Learned estimates of DFT results for known or invented materials (not calculations)

Compound	Symmetry	Theory	Result
Dy2 La1 S4 Sn1	P2/m, No. 10	ML-DFT-r2SCAN	highest plasma frequency 4.12 eV
CaPd2Tl	R3m	ML-DFT-r2SCAN	reflectance (550 nm) 49.5 %
In1 La5 Ru2	I4/mcm, No. 140	ML-DFT-r2SCAN	spin polarisation of current -3 %
O6 Pd1 Te1 Zn1	P-31c, No. 163	ML-r2SCAN shifted to the HSE06 gap	refractive index at 589 nm (across c) 2.56